Machine-learning estimates, not calculations

According to ML-HSE06 hybrid DFT, the B_{Al}–Zr_{Al} center in theta-Al2O3 has a complex binding energy for B_{Al}^{×} + Zr_{Al}^{×} -> (B_{Al}–Zr_{Al})^{×} (isolated defects minus complex) of 0.47 eV.
At the ML-HSE06 hybrid DFT level, Mg on Hf's site next to P on Hf's site in monoclinic HfO2 in P21/c shows a complex binding energy for Fermi level in the middle of the gap (isolated defects minus complex) of 0.96 eV.
At the ML-HSE06 hybrid DFT level, the Cr_{Si}–Cr_{i} center in Si shows a complex binding energy for Cr_{Si}^{×} + Cr_{i}^{×} -> (Cr_{Si}–Cr_{i})^{×} (isolated defects minus complex) of 0.81 eV.
According to surrogate HSE06 hybrid DFT, the Ge_{Ga}–Mn_{i} center in GaN has a complex binding energy for Fermi level at the conduction band minimum (isolated defects minus complex) of 0.14 eV.
According to ML-estimated HSE06 hybrid DFT, the N_{O}–Cu_{i} center in low quartz (SiO2) has a complex binding energy for N_{O}^{×} + Cu_{i}^{••} -> (N_{O}–Cu_{i})^{••} (isolated defects minus complex) of 0.68 eV.
According to ML-HSE06 hybrid DFT, the Al_{Si}–P_{C} center in β-SiC has a complex binding energy for Al_{Si}′ + P_{C}^{•} -> (Al_{Si}–P_{C})^{×} (isolated defects minus complex) of 0.52 eV.